Neural-network predictions (not first-principles results):

Formula & Functional & Free energy of segregation to grain boundaries [eV] \\
\hline
Ni in Mo at 400 K & ML-r2SCAN meta-GGA & -1.24 \\
Sr-doped Co at 600 K & ML-r2SCAN meta-GGA & -2.00 \\
Sb in Ru at 550 K & ML-r2SCAN meta-GGA & -0.78 \\
Rh-doped Cu at 500 K & ML-r2SCAN meta-GGA & -0.13 \\
Mo-doped Al at 650 K & ML-r2SCAN meta-GGA & -0.34 \\
Sn-doped W at 450 K & ML-r2SCAN meta-GGA & -1.55 \\
C-doped Pt at 600 K & ML-r2SCAN meta-GGA & -0.35 \\
Be in hcp Co at 600 K & ML-r2SCAN meta-GGA & -0.28 \\
O-doped Ru at 900 K & ML-r2SCAN meta-GGA & -1.40 \\
Hg-doped Pt at 650 K & ML-r2SCAN meta-GGA & -0.33 \\
Mg-doped Pt at 750 K & ML-r2SCAN meta-GGA & 0.05 \\
Y-doped Cu at 850 K & ML-r2SCAN meta-GGA & -1.40 \\
Te-doped Cu at 550 K & ML-r2SCAN meta-GGA & -0.95 \\
K in hcp Co at 850 K & ML-r2SCAN meta-GGA & -1.71 \\
La-doped Ti at 750 K & ML-r2SCAN meta-GGA & -0.42 \\
Fe-doped Ag at 600 K & ML-r2SCAN meta-GGA & -0.10 \\